Values estimated by a neural network for materials that may not exist.

| crystal | functional | remark | metal gate effective work function [eV] |
|---|---|---|---|
| interface between AuMg and SiO₂ | ML-DFT-r2SCAN | a learned potential made the glass; this method failed a lab check | 3.48 |